Machine-learning estimates for materials that may not exist:

We ran ML-r2SCAN on the (02-21) surface of VTiMo in P3m1 and found that its surface energy is 2.56 J/m². We ran ML-r2SCAN+rVV10 on a (101) slab of Ba$_{16}$Zn$_{8}$In$_{49}$Pd$_{7}$ in P$\bar{4}$, tetragonal and found that its surface energy is 0.78 J/m². We ran ML-PBEsol on the (001) surface of TcSb2 in Pnnm and found that its surface energy is 1.23 J/m². We ran ML-r2SCAN on a (210) slab of La$_{8}$Zr$_{3}$CGe$_{4}$O$_{24}$ in Pm$\bar{3}$m, cubic and found that its surface energy is 1.30 J/m². When a (131) slab of Y$_{3}$GaS$_{6}$ in Cmc2$_{1}$, orthorhombic is calculated with ML-r2SCAN+rVV10, the surface energy is 0.82 J/m². We ran ML-r2SCAN+rVV10 on a (111) slab of B$_{3}$O$_{2}$F$_{5}$ in P2/c, monoclinic and found that its surface energy is 0.20 J/m². When a (331) slab of Cs$_{2}$RbAgF$_{6}$ in Fm$\bar{3}$m, cubic is calculated with ML-r2SCAN, the surface energy is 0.33 J/m². When a (10$\bar{1}$4) slab of MgB$_{2}$N$_{2}$ in R$\bar{3}$m, rhombohedral is calculated with ML-r2SCAN, the surface energy is 0.81 J/m². We ran ML-r2SCAN on a (112) slab of kesterite AgCuZnSnSe$_{4}$ and found that its surface energy is 0.43 J/m². When a (101) slab of K$_{5}$Pb$_{3}$As$_{3}$ in Pnma, orthorhombic is calculated with ML-r2SCAN+rVV10, the surface energy is 0.33 J/m². When a (0001) slab of Sr$_{3}$Si$_{2}$B$_{6}$O$_{16}$ in P$\bar{1}$, triclinic is calculated with ML-r2SCAN, the surface energy is 0.74 J/m². We ran ML-r2SCAN+rVV10 on a (0001) slab of Sr$_{2}$RuSi in R3m, rhombohedral and found that its surface energy is 0.39 J/m².